Approximate values from a learned model for possibly hypothetical materials (not calculations)

1. ordered Hg0.75Zn0.25S (space group P-43m), manganese substituting for mercury, optimal growth conditions for forming the defect: ML-r²SCAN+rVV10 with HSE06 band edges (remark: further charges may be stable) formation energy with Fermi level in mid gap -0.13 eV
2. Lu7As3Se6 (space group P-31m), (0001) surface, from the bulk band edges: ML-r²SCAN+rVV10 ionization potential 5.80 eV
3. Ca2Na2F (space group C2/c): ML-r2SCAN meta-GGA (remark: without LO-TO splitting) highest zone-center phonon frequency 292 cm⁻¹
4. Co2FeAl (111) grown on tetragonal BaTiO3 (110), lattice match 4: ML-r²SCAN+rVV10 (remark: this method failed a lab check) work of separation 1.73 J/m²
5. interface of Al0.1875Ga0.8125As0.4375Sb0.5625 with Al0.375Ga0.625As0.625Sb0.375, (001) orientation, at the in-plane lattice constant of In0.25Al0.75As: ML-HSE06+SOC (remark: this method failed a lab check) electron barrier from the first layer into the second 0.06 eV
6. Ta6TiNiTe6Ru4 (space group P3m1): ML-r2SCAN meta-GGA plasma frequency 1.25 eV
7. Co deposited on Ge (111): ML-r²SCAN with HSE06 band edges (remark: this method failed a lab check) electron barrier 0.62 eV
8. La2MnBe2GeO8 (space group C2): ML-r²SCAN+U (remark: without LO-TO splitting) highest zone-center phonon frequency 847 cm⁻¹
9. Ba4As2Te (space group I41/amd): ML-r²SCAN+rVV10 mean linear thermal expansion at 300 K 12.0 ppm/K
10. MgGe2O5 (space group P-1), Mg migration by the vacancy mechanism, charge: 2, path: the easiest: ML-HSE06 on a learned potential's paths migration barrier 2.65 eV
11. BaBiMnFeO5 (space group P4/nmm): ML-r2SCAN meta-GGA mean electron effective mass 1.24 electron masses
12. MgCu2 deposited on Ge (111): ML-r2SCAN meta-GGA interface energy 0.52 J/m²
13. Mn4Ga6Si9Ni5Ge2 (110) (space group Cmmm): ML-r2SCAN meta-GGA work function 4.62 eV
14. interface of Al0.75Ga0.25As0.25Sb0.75 with In0.4375Ga0.5625As0.8125P0.1875, (110) orientation, at the in-plane lattice constant of CdTe: ML-HSE06+SOC (remark: this method failed a lab check) electron barrier from the first layer into the second -1.22 eV
15. BiMgTe (space group P63/mmc): ML-r²SCAN+rVV10 formation energy -0.44 eV per atom
16. GaSnBi (space group F-43m): ML-HSE06 hybrid DFT predicted band gap 0.00 eV
17. Co3In (space group P63/mmc), neutral vacant cobalt site, under cobalt-rich conditions: ML-r2SCAN meta-GGA formation energy 0.51 eV
18. BaAg2HfSe4 (space group I222), nitrogen substituting for selenium: ML-DD-RSH-CAM (remark: further charges may be stable) transition level above valence band (0/-1) 0.01 eV
19. CuIr/a-Al2O3 stack, with 4.5 interfacial O atoms per nm²: ML-r2SCAN meta-GGA (remark: a learned potential made the glass) unrelaxed work of separation 2.00 J/m²
20. LiGaS2 (110) (space group I-42d): ML-r2SCAN meta-GGA adsorption energy of CO by r2SCAN -0.43 eV
21. NaSbO3 (space group R3c): ML-HSE06 hybrid DFT formation energy -1.53 eV per atom
22. amorphous As21Te61Cl13Se5: ML-r²SCAN with HSE06's shift (remark: a learned potential made the glass; this method failed a lab check) predicted Tauc gap 0.73 eV
23. ScAl2Sn (space group I4/mmm): ML-r2SCAN meta-GGA predicted band gap 0.00 eV
24. a-Hf0.84Sr0.16O0.83N0.68: ML-r²SCAN with HSE06's shift (remark: a learned potential made the glass; this method failed a lab check) predicted Tauc gap 3.33 eV
25. amorphous Si76La17Al7 oxide: ML-r2SCAN meta-GGA (remark: a learned potential made the glass) formation energy -3.07 eV/atom
26. RbBiCl2F2 (space group C2/c): ML-r²SCAN+rVV10 formation energy -2.25 eV per atom
27. a-(HfO2)0.718(La2O3)0.122(Y2O3)0.103(Nb2O5)0.058: ML-r2SCAN meta-GGA (remark: a learned potential made the glass) static dielectric constant 20.9
28. Hf3Zn4Sn2 (space group P-62m): ML-r2SCAN meta-GGA plasma frequency 2.46 eV
29. Eu2TlCuS4 (space group R3m), neutral vacant thallium site, under thallium-rich conditions: ML-r²SCAN+rVV10 formation energy 1.44 eV
30. Rh3IrPd4 (space group I4/mmm): ML-r2SCAN meta-GGA shear modulus 95 GPa
31. Ta5Sb4 on Si(001), with segregated P: ML-r²SCAN with HSE06 band edges (remark: this method failed a lab check) electron barrier 0.40 eV
32. Ba2BiPO6 (space group R3): ML-r2SCAN meta-GGA mean electron effective mass 0.80 electron masses